Estimated by a model fitted to DFT

* zinc metatitanate (0001)/lead selenide (111) interface: ML-predicted r²SCAN+rVV10 interface separation energy 0.62 J/m2
* hafnium ditelluride (0001)/chromium triiodide (0001) interface: ML-predicted r²SCAN+rVV10 (remark: this method failed a lab check: work of separation) interface separation energy 0.28 J/m2
* I4/mcm SrS2(112) on Fm-3m LiF(100): ML-predicted r²SCAN+rVV10 interface separation energy 0.47 J/m2
* platinum(111)/Y2BiO2(001) interface: ML-predicted r²SCAN+rVV10 interface separation energy 4.03 J/m2
* scandium monosilicide (010)/ilmenite-type calcium stannate (10-14) interface: ML-predicted r²SCAN+rVV10 (remark: this method failed a lab check: work of separation) interface separation energy 2.21 J/m2
* Pnma SrNbO3(100) on P63/mmc RhTe(10-10): ML-predicted r²SCAN+rVV10 interface separation energy 1.35 J/m2
* TiTc(100)/strontium titanate (100) interface: ML-predicted r²SCAN+rVV10 (remark: this method failed a lab check: work of separation) interface separation energy 2.32 J/m2
* Cu2SnTe3(010)/iron platinum (100) interface: ML-predicted r²SCAN+rVV10 interface separation energy 2.17 J/m2
* TbMg(110)/tantalum(100) interface: ML-predicted r²SCAN+rVV10 interface separation energy 2.62 J/m2
* P6222 NbSi2(0001) on P63/mmc K3P(0001): ML-predicted r²SCAN+rVV10 (remark: this method failed a lab check: work of separation) interface separation energy 0.6 J/m2
* ZrIr3(110)/HfMo2(100) interface: ML-predicted r²SCAN+rVV10 interface separation energy 6.17 J/m2
* monoclinic molybdenum dioxide (100)/BaAg2(011) interface: ML-predicted r²SCAN+rVV10 interface separation energy 1.26 J/m2